Output of a DFT surrogate for materials that may not exist (not simulated directly)

When Mg5TaIr6 [Immm] is calculated with ML-r2SCAN, the resistivity times mean free path is 12.6 ×10⁻¹⁶ Ω m².
We ran ML-r2SCAN on Sc3Zr3AgTe2 [P-62m] and found that its resistivity times mean free path is 21.7 ×10⁻¹⁶ Ω m².
When BaMg2Si2 [I4/mmm] is calculated with ML-r2SCAN, the resistivity times mean free path is 62.8 ×10⁻¹⁶ Ω m².
We ran ML-r2SCAN on Ca3In4 [I4/mmm] and found that its resistivity times mean free path is 19.2 ×10⁻¹⁶ Ω m².
We ran ML-r2SCAN on SbP2O6 [Cmcm] and found that its resistivity times mean free path is 68 ×10⁻¹⁶ Ω m².
When LaYMn2Si4 [P1] is calculated with ML-r2SCAN, the resistivity times mean free path is 47.0 ×10⁻¹⁶ Ω m².
When Ti4PdRh3 [I4/mcm] is calculated with ML-r2SCAN, the resistivity times mean free path is 12.2 ×10⁻¹⁶ Ω m².
When MoTi4Ga3 [P-1] is calculated with ML-r2SCAN, the resistivity times mean free path is 24.2 ×10⁻¹⁶ Ω m².
We ran ML-r2SCAN on Rh3IrSn [C2/m] and found that its resistivity times mean free path is 12.8 ×10⁻¹⁶ Ω m².
When SrLaMg10 [Pmmm] is calculated with ML-r2SCAN, the resistivity times mean free path is 20.4 ×10⁻¹⁶ Ω m².
When Sc2ZrNi4Sn4 [Immm] is calculated with ML-r2SCAN, the resistivity times mean free path is 19.1 ×10⁻¹⁶ Ω m².
We ran ML-r2SCAN on La2Ir4InSb3 [P-4m2] and found that its resistivity times mean free path is 19.7 ×10⁻¹⁶ Ω m².
We ran ML-r2SCAN on Sr3Ni4Zn4 [Immm] and found that its resistivity times mean free path is 17.3 ×10⁻¹⁶ Ω m².
We ran ML-r2SCAN on Rh10SiAs4 [R-3m] and found that its resistivity times mean free path is 10.2 ×10⁻¹⁶ Ω m².
When Y7Pt5 [C2/m] is calculated with ML-r2SCAN, the resistivity times mean free path is 24.6 ×10⁻¹⁶ Ω m².
We ran ML-r2SCAN on La2Ti3Al4Cr3 [Ima2] and found that its resistivity times mean free path is 40.9 ×10⁻¹⁶ Ω m².